Estimates from a network trained on simulations for possibly hypothetical materials (not first-principles results)

According to ML-r2SCAN, VBa [Cmcm, No. 63] has an electron-phonon resistivity at 300 K of 86 μΩ cm.
At the ML-PBEsol level, Mn₅Ge₃ [P6₃/mcm, No. 193] shows an electron-phonon resistivity at 300 K of 68 μΩ cm.
At the ML-r2SCAN level, WMnSc₂ [P321, No. 150] shows an electron-phonon resistivity at 300 K of 122 μΩ cm.
At the ML-r2SCAN level, CrW₂Ta [F4̄3m, No. 216] shows an electron-phonon resistivity at 300 K of 7.1 μΩ cm.
At the ML-PBEsol level, Sn₇Co₁₅Fe₇Hf₂ [P4̄2₁m, No. 113] shows an electron-phonon resistivity at 300 K of 22.6 μΩ cm.
At the ML-r2SCAN level, Ba9Sc3Ti3Zn8Ag9 [P-3] shows an electron-phonon resistivity at 300 K of 166 μΩ cm.
According to ML-PBEsol, YTe₃ [Cmcm, No. 63] has an electron-phonon resistivity at 300 K of 19.7 μΩ cm.
At the ML-r2SCAN level, Mg₂Zn [Fd3̄m, No. 227] shows an electron-phonon resistivity at 300 K of 8.5 μΩ cm.
At the ML-PBEsol level, Ga₃Cu [Pm3̄m, No. 221] shows an electron-phonon resistivity at 300 K of 8.3 μΩ cm.
At the ML-r2SCAN level, Lu2RuAl [Amm2] shows an electron-phonon resistivity at 300 K of 40.8 μΩ cm.
According to ML-PBEsol + spin-orbit coupling, Nb₂Ta₉ [P4̄2₁c, No. 114] has an electron-phonon resistivity at 300 K of 134 μΩ cm.
According to ML-PBEsol, Ga₈CuMg₂ [P4/mmm, No. 123] has an electron-phonon resistivity at 300 K of 12.9 μΩ cm.